Estimates from a network trained on simulations for known or invented materials:

ML-r²SCAN predicts that Pt3Be/amorphous HfO2 (remark: a learned potential made the glass) has a work of separation with slabs frozen at the interface geometry of 2.1 J m⁻².

ML-r²SCAN with HSE06 band edges predicts that CuS2 on AlGaN2(000-1) (remark: this method failed a lab check) has an n-SBH of 2.6 eV.

ML-r²SCAN+rVV10 with HSE06 band edges predicts that anti-Ruddlesden-Popper Ca4P2O(001)/rhombohedral BaSiF6(10-10) has a valence band offset of Ca4P2O with respect to BaSiF6 of 6.5 eV.

ML-r²SCAN+rVV10 gives amorphous strontium tantalum boron silicon oxide (Ta/(Sr+Ta+B+Si) = 0.26, B/(Sr+Ta+B+Si) = 0.22, Si/(Sr+Ta+B+Si) = 0.1) (remark: a learned potential made the glass) a dens. of 5.1 g cm⁻³.

ML-r²SCAN predicts that the (100) LiPrGe2 surface (Pnma, no. 62) has an E_vac − E_F of 3.2 eV.

ML-r²SCAN predicts that a neutral ruthenium vacancy in Mn10P2Ru5N3 (R3m, no. 160) (Ru-rich chemical potentials) has a formation energy of 0.8 eV.

ML-r²SCAN and HSE06 predicts that SrSiIrO6 (P21212) has an ε(0) of 14.

ML-r²SCAN predicts that SrSc3Pt2 (Pmc21, no. 26) has an E_f of -0.9 eV per atom.

ML-r²SCAN+rVV10 predicts that the (111) Th3SiS2 surface (Cmcm, no. 63) has a specific surface energy of 1.2 J m⁻².

ML-r²SCAN with HSE06 band edges gives aluminum on the zinc site in Mg5ZnO6 (C2/m, no. 12) (remark: further charges may be stable) a donor level (+/0) above E_v of 5.5 eV.

ML-r²SCAN+rVV10 predicts that spinel Co3O4(111) deposited on orthorhombic ScAlN2(100) [wurtzite (11-20)] (remark: this method failed a lab check) has a work of separation of 2.6 J m⁻².

ML-r²SCAN predicts that amorphous SiO2/HfO2 with an oxide layer of 50% Ac and 50% V (remark: a learned potential made the glass; this method failed a lab check; the HfO2 is largely crystalline) has a Vth change of -0.41 V.